# ML estimates (not calculations)

At the ML-r2SCAN level, CrFe4SiB2 in I4/mcm (remark: without LO-TO splitting) shows an ω_max(Γ) of 642 cm⁻¹. According to ML-r2SCAN, SrSbF6 in C2/m (remark: without LO-TO splitting) has an ω_max(Γ) of 528 cm⁻¹. At the ML-r2SCAN level, Ba2ErScCu2Te6 in P-1 (remark: without LO-TO splitting) shows an ω_max(Γ) of 198 cm⁻¹. According to ML-r2SCAN, SrGa₂F₈ (strontium gallium fluoride) in C2/m, no. 12 (remark: without LO-TO splitting) has an ω_max(Γ) of 613 cm⁻¹. At the ML-r²SCAN+U+rVV10 level, potassium cobalt formate (KCo(HCO₂)₃) in P6₃22, no. 182 (remark: without LO-TO splitting) shows an ω_max(Γ) of 3016 cm⁻¹. According to ML-r2SCAN, Nb₅P₃ (niobium phosphide) in I4/mcm, no. 140 (remark: without LO-TO splitting) has an ω_max(Γ) of 419 cm⁻¹. According to ML-r²SCAN+U, Mg2NiMoO6 in R3 (remark: without LO-TO splitting) has an ω_max(Γ) of 796 cm⁻¹. According to ML-r²SCAN+U, MnO(SO₄) in C2/c, no. 15 (remark: without LO-TO splitting) has an ω_max(Γ) of 1151 cm⁻¹. At the ML-r²SCAN+U level, Mg₄CrMoO₈ (magnesium chromium molybdenum oxide) in Ima2, no. 46 (remark: without LO-TO splitting) shows an ω_max(Γ) of 734 cm⁻¹. According to ML-r2SCAN, VCoAs in Pnma (remark: without LO-TO splitting) has an ω_max(Γ) of 322 cm⁻¹. According to ML-r2SCAN, intermetallic Mg₃Tm₇ in Cmmm, no. 65 (remark: without LO-TO splitting) has an ω_max(Γ) of 213 cm⁻¹. According to ML-r2SCAN, Y₇H₂O₇F₅ in R3, no. 146 (remark: without LO-TO splitting) has an ω_max(Γ) of 1328 cm⁻¹. According to ML-r²SCAN+rVV10, VAuF₈ (vanadium gold fluoride) in P4/n, no. 85 (remark: without LO-TO splitting) has an ω_max(Γ) of 770 cm⁻¹. At the ML-r²SCANh level, NaTaO3 in Pnma (remark: without LO-TO splitting) shows an ω_max(Γ) of 963 cm⁻¹. According to ML-r2SCAN, iron(III) niobate (FeNbO₄) in C2/m, no. 12 (remark: without LO-TO splitting) has an ω_max(Γ) of 886 cm⁻¹. According to ML-PBEsol+U, YCu₂O₄ (yttrium copper oxide) in C2/c, no. 15 (remark: without LO-TO splitting) has an ω_max(Γ) of 644 cm⁻¹. According to ML-r²SCAN+U, LaCoTeO₆ in P312, no. 149 (remark: without LO-TO splitting) has an ω_max(Γ) of 719 cm⁻¹. According to ML-r²SCAN+rVV10, Pb2(HF2)(PF6)F2 in P-1 (remark: without LO-TO splitting) has an ω_max(Γ) of 1838 cm⁻¹. At the ML-r²SCAN+rVV10 level, Ba2GdInS5 in P2 (remark: without LO-TO splitting) shows an ω_max(Γ) of 353 cm⁻¹. According to ML-HSE06, SrSn₅O₈ (strontium tin oxide) in P2₁/c, no. 14 (remark: without LO-TO splitting) has an ω_max(Γ) of 700 cm⁻¹. According to ML-r²SCAN+rVV10, Ni₂PtP₆ (nickel platinum phosphide) in C2/m, no. 12 (remark: without LO-TO splitting) has an ω_max(Γ) of 486 cm⁻¹. At the ML-r²SCAN+rVV10 level, Au₂Al₂Te₃Se in C2, no. 5 (remark: without LO-TO splitting) shows an ω_max(Γ) of 352 cm⁻¹. At the ML-r²SCAN+rVV10 level, AgZn₂GaTe₄ (silver zinc gallium telluride) in I4̄2m, no. 121 (remark: without LO-TO splitting) shows an ω_max(Γ) of 207 cm⁻¹. According to ML-r²SCANh, RbLiO (rubidium lithium oxide) in Pnma, no. 62 (remark: without LO-TO splitting) has an ω_max(Γ) of 681 cm⁻¹.